Surrogate-model predictions

{"formula": "tetragonal TiGa₃(112) on top of rhombohedral LaCuO₃(112̄0)", "xc": "estimated r²SCAN+rVV10", "work of separation [J/m²]": 3.5}
{"formula": "cubic LuMg(110) on top of ferroelectric orthorhombic ZrO₂(210)", "xc": "estimated r²SCAN+rVV10", "remark": "this method failed a lab check: work of separation", "work of separation [J/m²]": 2.1}